Surrogate-model predictions

{"compound": "FeB(110) [Pnma] grown on TaB₂(101̄1) [P6/mmm]", "method": "ML-estimated r²SCAN+rVV10", "ideal work of separation [J/m2]": 3.6}
{"compound": "CaSnO₃(100) [Pnma] grown on LaGaO₃(001) [Pnma]", "method": "ML-estimated r²SCAN+rVV10", "ideal work of separation [J/m2]": 3.1}
{"compound": "YSi₂(101̄1) [P6/mmm] grown on Hf₂Si(101) [I4/mcm]", "method": "ML-estimated r²SCAN+rVV10", "ideal work of separation [J/m2]": 3.01}
{"compound": "Mg(0001) on rock salt-type NaF(110)", "method": "ML-estimated r²SCAN+rVV10", "remark": "this method failed a lab check: a work of adhesion's change between two substrates", "ideal work of separation [J/m2]": 0.51}
{"compound": "YCu₅(0001) [P6/mmm] grown on NiSi₂(111) [Fm3̄m]", "method": "ML-estimated r²SCAN+rVV10", "ideal work of separation [J/m2]": 2.99}
{"compound": "Ir(001) on SiO₂(111) (α-cristobalite type)", "method": "ML-estimated r²SCAN+rVV10", "remark": "this method failed a lab check: a work of adhesion's change between two substrates", "ideal work of separation [J/m2]": 1.04}
{"compound": "P6/mmm HfB2(0001) on P63/mmc Cd(10-10)", "method": "ML-estimated r²SCAN+rVV10", "ideal work of separation [J/m2]": 3.39}
{"compound": "Pnma SrSnO3(010) on Pnma CsPbBr3(010)", "method": "ML-estimated r²SCAN+rVV10", "ideal work of separation [J/m2]": 1.08}
{"compound": "PtGe₂(010) [Pnnm] grown on Ru₂Si(001) [Pnma]", "method": "ML-estimated r²SCAN+rVV10", "ideal work of separation [J/m2]": 2.96}
{"compound": "C2/c Ta2O5(100) on R-3m CsICl2(01-12)", "method": "ML-estimated r²SCAN+rVV10", "ideal work of separation [J/m2]": 0.34}
{"compound": "Pt₂Si(100) [I4/mmm] grown on IrP₃(110) [Im3̄]", "method": "ML-estimated r²SCAN+rVV10", "remark": "this method failed a lab check: work of separation", "ideal work of separation [J/m2]": 2.31}
{"compound": "Li(110) on YTaO4(−111) (M′-fergusonite structure)", "method": "ML-estimated r²SCAN+rVV10", "remark": "this method failed a lab check: a work of adhesion's change between two substrates", "ideal work of separation [J/m2]": 1.2}
{"compound": "I4/mcm Pt3Ge(211) on Fd-3m LaPt2(111)", "method": "ML-estimated r²SCAN+rVV10", "ideal work of separation [J/m2]": 3.92}
{"compound": "I41md TaAs(001) on Im-3m V(110)", "method": "ML-estimated r²SCAN+rVV10", "ideal work of separation [J/m2]": 5.02}
{"compound": "Ba₂BiSbO₆(112̄0) [R3̄] grown on CsAu(110) [Pm3̄m]", "method": "ML-estimated r²SCAN+rVV10", "ideal work of separation [J/m2]": 0.46}
{"compound": "NbSi₂(0001) [P6₂22] grown on Fe₂O₃(0001) [R3̄c]", "method": "ML-estimated r²SCAN+rVV10", "remark": "this method failed a lab check: work of separation", "ideal work of separation [J/m2]": 2.07}
{"compound": "ScB₁₂(111) [Fm3̄m] grown on TiGe₂(010) [Fddd]", "method": "ML-estimated r²SCAN+rVV10", "ideal work of separation [J/m2]": 3.35}
{"compound": "In(110) [I4/mmm] grown on Ca₃SnO(100) [Pm3̄m]", "method": "ML-estimated r²SCAN+rVV10", "remark": "this method failed a lab check: work of separation", "ideal work of separation [J/m2]": 1.23}
{"compound": "RuAl(110) on TiAl-ended antiperovskite-type Ti₃AlC(111)", "method": "ML-estimated r²SCAN+rVV10", "remark": "this method has passed no lab check, and failed one on pairs that react", "ideal work of separation [J/m2]": 4.83}
{"compound": "F-43m ScNiSb(110) on C2/m BiSe2(100)", "method": "ML-estimated r²SCAN+rVV10", "ideal work of separation [J/m2]": 2.17}
{"compound": "Cu₃Sn(100) [Pmmn] grown on TmIn₃(111) [Pm3̄m]", "method": "ML-estimated r²SCAN+rVV10", "ideal work of separation [J/m2]": 1.88}
{"compound": "Ni₃Sn₄(001) [C2/m] grown on CsPbCl₃(100) [Pm3̄m]", "method": "ML-estimated r²SCAN+rVV10", "remark": "this method failed a lab check: work of separation", "ideal work of separation [J/m2]": 0.56}
{"compound": "CaMoO₄(001) [I4₁/a] grown on ZnGa₂S₄(100) [I4̄]", "method": "ML-estimated r²SCAN+rVV10", "ideal work of separation [J/m2]": 0.33}
{"compound": "Pt₃Sn(111) on rock salt-type LiCl(110)", "method": "ML-estimated r²SCAN+rVV10", "remark": "this method failed a lab check: a work of adhesion's change between two substrates", "ideal work of separation [J/m2]": 0.47}
{"compound": "BaAg₂(112) [Imma] grown on TbZn(110) [Pm3̄m]", "method": "ML-estimated r²SCAN+rVV10", "ideal work of separation [J/m2]": 1.65}
{"compound": "Ta(110) on Mo-ended A15-type Mo₃Si(001)", "method": "ML-estimated r²SCAN+rVV10", "remark": "this method has passed no lab check, and failed one on pairs that react", "ideal work of separation [J/m2]": 4.53}
{"compound": "Ta₂Se(001) [P4/nmm] grown on LuTaO₄(111̄) [P2/c]", "method": "ML-estimated r²SCAN+rVV10", "remark": "this method failed a lab check: work of separation", "ideal work of separation [J/m2]": 0.42}
{"compound": "Al(001) on Ti-ended Ti3SiC2(0001) (312 MAX structure)", "method": "ML-estimated r²SCAN+rVV10", "remark": "this method has passed no lab check, and failed one on pairs that react", "ideal work of separation [J/m2]": 4}
{"compound": "TiAl₃(112) [I4/mmm] grown on BiGaO₃(010) [Pcca]", "method": "ML-estimated r²SCAN+rVV10", "remark": "this method failed a lab check: work of separation", "ideal work of separation [J/m2]": 0.64}
{"compound": "CaMg₂Bi₂(0001) [P3̄m1] grown on Ge(111) [Fd3̄m]", "method": "ML-estimated r²SCAN+rVV10", "ideal work of separation [J/m2]": 1.21}
{"compound": "TiRu(111) [Pm3̄m] grown on IrF₃(011̄2) [R3̄c]", "method": "ML-estimated r²SCAN+rVV10", "remark": "this method failed a lab check: work of separation", "ideal work of separation [J/m2]": 2.98}
{"compound": "YSi₂(101̄0) [P6/mmm] grown on TaB(010) [Cmcm]", "method": "ML-estimated r²SCAN+rVV10", "ideal work of separation [J/m2]": 4.05}